ML-r²SCAN+rVV10 with HSE06 band edges predicts that LuIr2(110) (Fd-3m) deposited on Ta3N5(110) (Cmcm) (remark: this method failed a lab check) has a Schottky barrier to the valence band of 1.80 eV.
ML-r²SCAN+rVV10 with HSE06 band edges predicts that SrTl(110) (Pm-3m) deposited on Cu2CdGeSe4(001) (I-42m) (remark: this method failed a lab check) has a Schottky barrier to the valence band of 0.66 eV.
ML-r²SCAN+rVV10 with HSE06 band edges predicts that Ti2O3(01-12) (R-3c) deposited on MgIn2S4(100) (Fd-3m) (remark: this method failed a lab check) has a Schottky barrier to the valence band of 2.45 eV.
ML-r²SCAN+rVV10 with HSE06 band edges gives Cu(100) (Fm-3m) deposited on TiCoSb(100) (F-43m) (remark: this method failed a lab check) a Schottky barrier to the valence band of 0.84 eV.
ML-r²SCAN+rVV10 with HSE06 band edges predicts that YNi2(110) (Fd-3m) deposited on Nb2O5(001) (C2/c) (remark: this method failed a lab check) has a Schottky barrier to the valence band of 3.82 eV.
ML-r²SCAN+rVV10 with HSE06 band edges predicts that R3m NiS(11-20) on P21/c HfO2(11-1) (remark: this method failed a lab check) has a Schottky barrier to the valence band of 2.86 eV.
ML-r²SCAN+rVV10 with HSE06 band edges predicts that NiSb(10-10) (P63/mmc) deposited on ZnFe2O4(110) (Fd-3m) (remark: this method failed a lab check) has a Schottky barrier to the valence band of 2.03 eV.
ML-r²SCAN+rVV10 with HSE06 band edges predicts that Re(10-10) (P63/mmc) deposited on Sb2Se3(100) (Pnma) (remark: this method failed a lab check) has a Schottky barrier to the valence band of 0.62 eV.